Neural-network predictions for materials that may not exist (not simulated directly)

Crystal; Symmetry; Method; Result
K3Er2IrS6; Pbca; ML-r²SCAN; optical dielectric constant calculated with r2SCAN 5.4
Be2CaSb2; P-3m1; ML-r2SCAN and r2SCAN+rVV10; high-frequency dielectric constant ε∞ 11
AgKO8Re2; P-1; ML-r²SCAN; high-frequency dielectric constant ε∞ 3.4
CdHfO3; C2/c; ML-r²SCAN; optical dielectric constant calculated with r2SCAN 4.2
K2O4ScY; P-421m; ML-r2SCAN and r2SCAN+rVV10; high-frequency dielectric constant ε∞ 3.5
Lu6MoO12; R-3; ML-HSE; high-frequency dielectric constant ε∞ 4.3
ErHHf3Na3Sc3Se13; Pc; ML-r²SCAN; optical dielectric constant calculated with r2SCAN 7.1
MoO6Sb2; P21/c; ML-r²SCAN; high-frequency dielectric constant ε∞ 5.4
Ba4Bi3Dy3O18Sr2; P21/m; ML-r²SCAN; high-frequency dielectric constant ε∞ 4.4
Ba2FeMnO12Sr2Ta2; C2/m; ML-r²SCAN; optical dielectric constant calculated with r2SCAN 5.4
O6P2Sr; C2/c; ML-HSE; high-frequency dielectric constant ε∞ 2.4
CaO4Sm2; Fd-3m; ML-HSE; high-frequency dielectric constant ε∞ 3.4
Cu3O4Sr; P-4; ML-r2SCAN and HSE06; high-frequency dielectric constant ε∞ 4.9
ScAg(CO3)2; C2/c; ML-r²SCAN; high-frequency dielectric constant ε∞ 3.4
ClCsO4; P4/nbm; ML-r²SCAN; optical dielectric constant calculated with r2SCAN 2.2
O16SiSnSr2V4; C2/c; ML-r²SCAN; high-frequency dielectric constant ε∞ 3.5